Approximate values from a learned model for materials that may not exist.

TaVIr2 (P4/mmm, #123) / ML-DFT (r2SCAN) / formation enthalpy -0.64 eV per atom